Estimates, from a fitted model

For each compound: ML-estimated Debye temperature Θ_D [K]; ML-estimated temperature of fusion [kelvins]; ML-estimated volume per atom [Å³ per atom]; ML-estimated shear modulus [GPa]
Bi₃Co₄Ge₄, 270 1013 17.56 53
CaCu₂GeS₄, 310 1223 20.1 25.4
SrSb (space group Fm3̄m), 210 1510 36.1 20.8
Ni4F3, 380 1194 10.81 43.9
Ba₃Sn₀.₅₆Bi₂.₄₄Se₈, 180 1260 30.6 20.0
H₄SnCl₃N, 210 485 16.76 7.8
VSn, 340 1488 18.73 66
HfAl4V2 (space group I4/mmm), 510 1798 15.71 93
Mo₂MnN₄, 490 1836 11.25 84
Nb20.4Ga3.88Cu0.02Ru5.7, 390 1999 16.65 85
DyAlCd, 300 1356 22.4 48.9
CuN (space group P2₁2₁2₁), 310 880 11.51 27.9
Lu2SGa2, 280 1716 19.83 51
LaAs₁₂C₄, 250 1022 21.1 24.1
BaBi, 140 1361 42.2 16.2
As₅Pd (space group I4/mcm), 270 794 20.1 36.3
MnZr₂, 260 1458 19.34 27.5
BaCdSb2, 190 1207 31.8 22.7
CeAlNi₂ (space group Fm3̄m), 260 1364 16.80 34.9
V₀.₈₉Ru₁.₁₁, 410 1756 13.64 92
Li₁.₅₆Al₀.₉₈Si₀.₄₄Ga₀.₀₁₄, 530 1038 15.98 35.3
MgPb₂ (space group I4/mcm), 120 607 27.4 10.1
Ta₆PdAg, 250 2131 17.48 84
ZrLi₄Ga₂Ir₂, 300 1321 14.84 38.1